Nd3NiInS7 (No. 173) (temp. 300 K) was studied in ML-r²SCAN, where its anharmonic phonon line width in % of frequency (heat-capacity-weighted average) equals 2.53.